These notes report only estimates from a machine-learned model of what the named methods would give, not calculations or measurements. Some random noise has been added.

The ML-HSE06 prediction for the pairing energy (neutral defects, energy cost of separating the pair) of interstitial Mo next to interstitial W in diamond cubic Si (Fd-3m) is 0.8 eV.
If you need the interfacial work of separation for a layer of Sn (100) on a substrate of NbC (001) with carbon at an areal density of 6.4 nm^-2 sandwiched between them (remark: not checked against measurements), ML-r²SCAN gives 1.09 J m-2.
According to ML-r2SCAN+rVV10, the impurity-modified work of separation for the interface between Au (001) and CoSi (110) containing 1.1e15 atoms/cm² of fluorine (remark: this method has passed no lab check, and failed one on pairs that react) equals about 0.4 J m-2.
For a system consisting of the Zn3BeV cluster in Si-I (remark: all defects neutral), the ML-HSE06 overall binding energy is about 6.7 eV.
Question: For a single nickel interstitial sitting between the ReSi (relaxed from COD 4124670) film and the Si (111) surface (remark: an idealized interface), what is the segregation energy in ML-r²SCAN? Answer: -1.4 eV.
The ML-r2SCAN+rVV10 prediction for the work of separation after relaxation of an overlayer of Ba (110) on TaN-terminated Ta2N (10-11) with nitrogen at 2.38 monolayer coverage at the buried interface (remark: this method has passed no lab check, and failed one on pairs that react) is 2.29 J m-2.
Going by ML-r2SCAN+rVV10, the relaxed adhesion energy (work per area to split the interface, minimized over which surface keeps the impurity) for Cr (110) bonded to NbO (110) with 1.3e15 hydrogen atoms per square centimetre in between (remark: this method has passed no lab check, and failed one on pairs that react) should be 2.6 J m-2.
We report the ML-r²SCAN bulk-to-interface transfer energy (dopant energy at the best interface site minus that in the semiconductor) for an interstitial manganese atom in the interfacial region of YNi/Ge (110) (remark: an idealized interface) as -2.5 eV.
In ML-r²SCAN, the work of separation (relaxed separated slabs minus the joined interface, per unit area, with the impurity on its preferred side) associated with AlF3 (01-12) coated with Cu (111), with 4.2 atoms/nm² of phosphorus at the boundary (remark: not checked against measurements) is 0.56 J m-2.
For an overlayer of Bi (0001) on WO3 (001) with oxygen at a coverage of 1.17 ML at the buried interface (remark: this method failed a lab check: a work of adhesion's change between two substrates), the ML-r2SCAN+rVV10 film-substrate work of separation (including relaxation, with the impurity remaining on the surface where it is more stable) is 0.33 J m-2.
Here the interfacial segregation energy for the Lu/Si (110) heterointerface hosting the Te_Si substitutional defect (remark: an idealized interface) is given by ML-r²SCAN as about -2.4 eV.
